Throughout this document, values are a machine-learned model's estimates of what the named functional would produce, not calculations or measurements. Some random noise has been added.

For an interface between Co (hcp) and Si(001) containing a single C atom replacing Si (remark: an idealized interface), the surrogate r2SCAN segregation energy is about -0.6 eV.
For a system consisting of Be substituting for Ge in the first coordination shell of Hf occupying one Si site in SiGe, ordered as zinc blende (the real alloy is random), the surrogate HSE06 neutral-state binding energy is 1.3 eV.
Within surrogate r2SCAN, the dopant segregation energy (positive if the dopant prefers the semiconductor interior to every interface site) for an interface between Er5Si3 (Mn5Si3 type) and Ge(111) containing the As-on-Ge substitution (remark: an idealized interface) comes to about -2.4 eV.
Here the interstitial binding energy (relative to the existing neutral cluster and a distant neutral interstitial, positive if bound) for a monovacancy with four Al substituted in its first shell in Si with the Nb interstitial attached is given by surrogate HSE06 as 1.7 eV.
The pairwise binding energy obtained with surrogate HSE06 for a single Si atom replacing Cd with a single O interstitial as its nearest neighbour in zinc-blende CdTe (remark: all defects neutral) is about 3.15 eV.
Note on the Pd(001)/rock salt-type CaO(001) interface with Al at a dose of 3.5e14 cm^-2 (remark: not checked against measurements): relaxed work of separation (impurity left on the energetically preferred surface) with surrogate r2SCAN is 1.49 J/m2.
For interstitial Ti at an interface site in the PdGa5/Si(001) stack (remark: an idealized interface), the segregation energy per dopant atom at the surrogate r2SCAN level of theory is -1.62 eV.
The surrogate r2SCAN data give the interface segregation energy for the Au_i defect at the interface between amorphous Ga2O3 and Si(001) (remark: an idealized interface; a learned potential made the glass) as about -2.1 eV.
